These calculated values have been blurred a little, so none is exact.

The approximate r²SCAN number for the change in the band discontinuities ΔE_v and ΔE_c (In0.25Ga0.75As minus GaAs) of antimony substituted for arsenic at the interface of In0.25Ga0.75As grown on GaAs(001) (sheet concentration of 1.56×10¹⁴ atoms/cm²) is -0.01 eV.
For the Zn0.875Mg0.125S0.0625Te0.9375–ZnTe heterointerface grown on GaSb(001), approximate HSE06 with spin–orbit coupling gives the barrier height for holes going from Zn0.875Mg0.125S0.0625Te0.9375 to ZnTe as -0.32 eV.
Approximate r2SCAN (Ansatz, relaxing) predicts the segregation energy per defect for the Ir Σ19(331) GB + Si (interstitial, site 1) to be about -1.2 eV.
The predicted solute segregation energy ΔE_seg referenced to a bulk-like site in Ge for Br as an interstitial at the interface of Si0.5Ge0.5 on Ge(001) (1.55×10¹⁴ per cm²) (remark: the alloy is an ordered stand-in), using approximate HSE, is -0.14 eV.
In this work, the segregation energy ΔE_seg vs. bulk for substitutional P on Si site 1 of plane 4, with 4 Si nearest neighbors, in sample 11 of an amorphous Ti0.50Si0.50 contact to Si at the approximate r2SCAN (VASP, relaxed) level is 0.2 eV.
Entry for diffusion of Zr-site Nb via Zr vacancies in rock-salt zirconium nitride (Fm-3m, no. 225): approximate r²SCAN energy of the highest-lying transition state in which the impurity atom moves = 4.59 eV.
